Output of a DFT surrogate for materials that may not exist.

monoclinic CsV$_{3}$[BP$_{2}$O$_{8}$(OH)$_{2}$]$_{2}$·2H$_{2}$O (space group C2/m) / ML-r2SCAN+U and HSE06 / high-frequency dielectric constant ε$_{∞}$ 2.70
Sr3Ga2O5Cl2 (space group P212121) / ML-r2SCAN meta-GGA / m$_{e}$* 0.42 m_0
Na2Li3Sc25Se16S24 (space group R-3) / ML-DD-r2SCANH with spin-orbit coupling / estimated energy gap 2.32 eV
Li8Ti4O11 (space group P1) / ML-r2SCAN+U / estimated energy gap 0.77 eV
Pd8CuAl2 (space group C2/m) / ML-r2SCAN meta-GGA / rigidity modulus 48.2 GPa
orthorhombic Ca1 O2 Zn1 (space group Pna2$_{1}$), lanthanum dopant on a calcium site / an ML model of the study of a defect (r2SCAN, against HSE06's band edges) (remark: further charges may be stable) / energy of formation of the defect with the Fermi energy at the gap centre, in the growth limit that favours it -0.61 eV
cubic Co1 Nb1 O6 Sr2 (space group Fm$\bar{3}$m) / ML-r2SCAN meta-GGA / rigidity modulus 117 GPa
Cu2PbGeS4 (space group Pmn21) / ML-r2SCAN meta-GGA / high-frequency dielectric constant ε$_{∞}$ 9.1
a-Ge$_{37}$As$_{11}$Te$_{52}$ / ML-r2SCAN+rVV10 (remark: a learned potential made the glass) / modulus of elasticity 25.4 GPa
a-Ga$_{22}$Si$_{7}$Se$_{71}$ / ML-r2SCAN+D3 (remark: a learned potential made the glass) / ΔE$_{f}$ -0.36 eV atom⁻¹
orthorhombic Mo3 P1(010) slab (space group Cmcm) / an ML model of the study of adsorption in HSE06+D4 (starting from r2SCAN's structures) / adsorption energy of hydrogen from HSE06 with the D4 dispersion correction -1.08 eV
SrTiO$_{3}$(100)/Mg$_{4}$Nb$_{2}$O$_{9}$(0001) junction / ML-r2SCAN+rVV10 with HSE06 band edges / valence-band offset (SrTiO$_{3}$ minus Mg$_{4}$Nb$_{2}$O$_{9}$) 0.74 eV